| Compound | Theory | n-type SBH [eV] |
|---|---|---|
| Cu (111) deposited on SrMoO4 (112) | ML-r²SCAN+rVV10 with HSE06 band edges | 1.1 |
| Pt (001) deposited on LaPO4 (001) | ML-r²SCAN+rVV10 with HSE06 band edges | 4.2 |
| Ti (0001) deposited on ZnF2 (110) | ML-r²SCAN+rVV10 with HSE06 band edges | 1.1 |
| Co (0001) deposited on brookite-structured TiO2 (001) | ML-r²SCAN+rVV10 with HSE06 band edges | 0.6 |
| Ti (0001) deposited on Sb2O3 (100) | ML-r²SCAN+rVV10 with HSE06 band edges | 1.0 |
| Pt (111) deposited on NaCl (001) | ML-r²SCAN+rVV10 with HSE06 band edges | 3.8 |
| Cu (001) deposited on baddeleyite-structured ZrO2 (−111) | ML-r²SCAN+rVV10 with HSE06 band edges | 1.4 |
| Co (0001) deposited on NaTaO3 (001) | ML-r²SCAN+rVV10 with HSE06 band edges | 0.3 |
| Pb(111) on LiF(110) (rock salt structure) | ML-r²SCAN+rVV10 with HSE06 band edges | 5.9 |
| Ni (111) deposited on Y2SiO5 (−111) | ML-r²SCAN+rVV10 with HSE06 band edges | 3.1 |
| CuZn(110) on PbWO4(101) (scheelite structure) | ML-r²SCAN+rVV10 with HSE06 band edges | 2.0 |
| Cr(110) on ZrO2-ended BaZrO3(001) (cubic perovskite structure) | ML-r²SCAN+rVV10 with HSE06 band edges | 1.0 |
| Cu3Au (111) deposited on Ta3N5 (011) | ML-r²SCAN+rVV10 with HSE06 band edges | 0.1 |
| CoAl (110) deposited on Mg-terminated KMgF3 (001) | ML-r²SCAN+rVV10 with HSE06 band edges | 4.5 |
| CuAu (101) deposited on Mg2SiO4 (100) | ML-r²SCAN+rVV10 with HSE06 band edges | 3.8 |
| Os (0001) deposited on LaInO3 (001) | ML-r²SCAN+rVV10 with HSE06 band edges | 1.6 |
| K(110) on BaSO4(001) (baryte structure) | ML-r²SCAN+rVV10 with HSE06 band edges | 2.0 |
| La (001) deposited on BaO-terminated BaZrO3 (001) | ML-r²SCAN+rVV10 with HSE06 band edges | 0.3 |
| Ni (001) deposited on Ca-terminated CaTiO3 (010) | ML-r²SCAN+rVV10 with HSE06 band edges | 1.0 |
| Mo(110) on KBr(110) (rock salt structure) | ML-r²SCAN+rVV10 with HSE06 band edges | 1.5 |
| Zr (0001) deposited on YF3 (111) | ML-r²SCAN+rVV10 with HSE06 band edges | 3.1 |
| Cu3Au (111) deposited on polar orthorhombic hafnia-structured HfO2 (100) | ML-r²SCAN+rVV10 with HSE06 band edges | 1.9 |
| Ti (0001) deposited on CaO (001) | ML-r²SCAN+rVV10 with HSE06 band edges | 1.0 |
| Sb(0001) on BN(110) (zinc blende structure) | ML-r²SCAN+rVV10 with HSE06 band edges | 2.4 |
| K (110) deposited on YF3 (010) | ML-r²SCAN+rVV10 with HSE06 band edges | 1.9 |
| W(110) on SnO2(101) (rutile structure) | ML-r²SCAN+rVV10 with HSE06 band edges | -0.3 |
| Co (0001) deposited on SnO2-terminated BaSnO3 (001) | ML-r²SCAN+rVV10 with HSE06 band edges | -0.1 |
| Bi (0001) deposited on MgTiO3 (0001) | ML-r²SCAN+rVV10 with HSE06 band edges | 2.6 |
| Pt3Sn (111) deposited on NaF (001) | ML-r²SCAN+rVV10 with HSE06 band edges | 4.3 |
| Sc(0001) on PbF2(111) (fluorite structure) | ML-r²SCAN+rVV10 with HSE06 band edges | 1.8 |
| V (110) deposited on 4H-structured SiC (10−10) | ML-r²SCAN+rVV10 with HSE06 band edges | 1.4 |
| Cu3Au(111) on Sr-ended SrSnO3(010) (orthorhombic perovskite structure) | ML-r²SCAN+rVV10 with HSE06 band edges | 0.8 |